Machine-learning estimates, not calculations

4H-SiC, nearest-neighbour configuration of the Se-on-C substitution and Ge on the Si sublattice; ML-estimated HSE06; binding energy (positive if they attract) (between neutral defects) -0.03 eV
ZrO2 (P21/c), Mn migration by the interstitial mechanism, monoclinic, charge +1; ML-predicted r2SCAN; migration barrier 2.9 eV
Si2N2O (Cmc21), migration of interstitial Ga, orthorhombic, charge +3; ML-predicted r2SCAN; kinetic barrier to long-range diffusion 0.77 eV
ferroelectric orthorhombic HfO2, complex of a Fe atom occupying a Hf site and a Cr interstitial; surrogate HSE06 (remark: shallow levels aren't counted); ε(+2/+1) − E_V 2.19 eV
wurtzite GaN, nearest-neighbour pair of Y occupying one Ga site and the W_Ga substitutional defect; ML-estimated HSE06 (remark: shallow levels aren't counted); ε(+3/+2) above the valence band maximum 1.22 eV
β-Ga2O3, potassium substituting for gallium paired with strontium in place of one gallium atom; ML-estimated HSE06; binding energy (positive if they attract) (K_Ga(0) + Sr_Ga(0) → K_Ga–Sr_Ga(0)) 1.11 eV
cubic Y2O3, one K atom in an interstitial position immediately neighbouring Zn at a site normally held by Y; ML-HSE06 (remark: shallow levels aren't counted); E_C − ε(+1/0) 4.84 eV
hafnon, HfSiO4, Zn on Si's site next to a vacancy of Si; ML-predicted HSE06; binding energy associated with Zn_Si(+2) + v_Si(0) → Zn_Si–v_Si(+2) 1.19 eV
theta-Al2O3, F on O's site next to interstitial Cu; ML-predicted HSE06 (remark: shallow levels aren't counted); ε(+3/+2) above the valence band maximum 1.54 eV
2H-AlN, Hf on Al's site next to Sb on Al's site; estimated HSE06 (remark: shallow levels aren't counted); -1/-2 ionization level above the VBM 5.46 eV
SnO, C interstitial in the +2 charge state, tetragonal; ML-estimated r2SCAN; kinetic barrier to long-range diffusion 1.02 eV
diamond, single Cu interstitial as a nearest neighbour of the Cr interstitial; ML-HSE06; binding energy evaluated at the valence band's top -1.21 eV